A fitted model's guesses for real and hypothetical materials.

We ran ML-r2SCAN meta-GGA on KB3Se5 (space group Pna2_1) and found that its pressure derivative of the band gap is -63 meV/GPa. We ran ML-r²SCAN+rVV10 on Tl2Se2O7 (space group C2/c) and found that its pressure derivative of the band gap is -94 meV/GPa.